Crystal & Theory & Remark & Result \\
\hline
glassy Mg₀.₁₆As₀.₂₁S₀.₆₃ & ML-HSE06 hybrid DFT & a learned potential made the glass & predicted gap without tail states 2.90 eV \\
glassy Ge₀.₁Si₀.₁₂Se₀.₇₈ & ML-HSE06 hybrid DFT & a learned potential made the glass & predicted gap without tail states 2.47 eV \\
glassy Si₀.₄₅Ta₀.₃₄Sc₀.₂₁O₂.₀₆₅ & ML-r2SCAN meta-GGA & a learned potential made the glass & predicted gap with tail states 3.96 eV \\
glassy Ge₀.₂₆Si₀.₂₁S₀.₅₃ & ML-HSE06 hybrid DFT & a learned potential made the glass & predicted gap without tail states 2.50 eV \\
glassy Ge₀.₁₅As₀.₅₂Se₀.₃₃ & ML-HSE06 hybrid DFT & a learned potential made the glass & predicted gap without tail states 1.84 eV \\
amorphous Ge13As11Te76 & ML-r2SCAN+D3 & a learned potential made the glass & predicted gap without tail states 0.95 eV \\
glassy La₀.₆₄Si₀.₃Y₀.₀₆O₁.₆₅ & ML-r2SCAN meta-GGA & a learned potential made the glass & predicted gap with tail states 4.29 eV \\
amorphous Si72Y13Sr8La7 oxide & ML-HSE06 hybrid DFT & a learned potential made the glass & predicted gap with tail states 5.76 eV \\
glassy silicon scandium magnesium oxynitride (Sc/(Si+Sc+Mg) = 0.1, Mg/(Si+Sc+Mg) = 0.06, N/(N+O) = 0.26) & ML-HSE06 hybrid DFT & a learned potential made the glass & predicted gap with tail states 4.45 eV \\
glassy Si₀.₉₃Y₀.₀₇O₁.₉₆ & ML-r2SCAN meta-GGA & a learned potential made the glass & predicted gap with tail states 5.12 eV \\
glassy Ga₀.₀₇Ge₀.₁₂Se₀.₈₁ & ML-r2SCAN+D3 & a learned potential made the glass & predicted gap without tail states 1.56 eV \\
glassy Ge₀.₀₅Sb₀.₀₄Te₀.₉₁ & ML-r2SCAN+D3 & a learned potential made the glass & predicted gap without tail states 0.85 eV \\